Formula & Method & Remark & Contact angle (CA) [degrees] \\
\hline
Cu$_{3}$Au(111) on top of FeB-type HfSi(111) & ML-r2SCAN+rVV10 & this method failed a lab check & 39 \\